{"formula": "Ga2O8VW", "sg": "P1, #1", "xc": "ML-HSE06", "estimated band gap E_g [eV]": 2.5}
{"formula": "KAgSnS3", "sg": "P21/m", "xc": "ML-DD-r²SCANH with spin-orbit coupling", "estimated band gap E_g [eV]": 1.8}
{"formula": "SrTe2Tl2", "sg": "R-3m, #166", "xc": "ML-HSE06", "estimated band gap E_g [eV]": 1.5}
{"formula": "BaP2Sn2", "sg": "P4_2mc, #105", "xc": "ML-HSE06", "estimated band gap E_g [eV]": 1.2}
{"formula": "Ba2CaS6Sr3", "sg": "P-1, #2", "xc": "ML-HSE06", "estimated band gap E_g [eV]": 3.3}
{"formula": "CaO4Pr2", "sg": "Fdd2, #43", "xc": "ML-HSE06", "remark": "4f levels left out", "estimated band gap E_g [eV]": 4.9}
{"formula": "B2Ni2O5", "sg": "P-1, #2", "xc": "ML-HSE06", "estimated band gap E_g [eV]": 4.9}
{"formula": "Al7OsSi16O42(O2)3", "sg": "P1", "xc": "ML-HSE06", "estimated band gap E_g [eV]": 2.7}
{"formula": "AlCr2Ga2Na2S9", "sg": "Pm, #6", "xc": "ML-HSE06", "estimated band gap E_g [eV]": 0.1}
{"formula": "CuO6TaW", "sg": "P-42_1m, #113", "xc": "ML-HSE06", "estimated band gap E_g [eV]": 2.1}
{"formula": "Ba6O18PtTi5", "sg": "P3m1, #156", "xc": "ML-HSE06", "estimated band gap E_g [eV]": 3.5}
{"formula": "SrAgSbSe3", "sg": "Cmc21", "xc": "ML-HSE06", "estimated band gap E_g [eV]": 1.2}